- triclinic TiZnAl₅N₇ (space group P1, no. 1): ML-r2SCAN+rVV10 shear modulus 104 GPa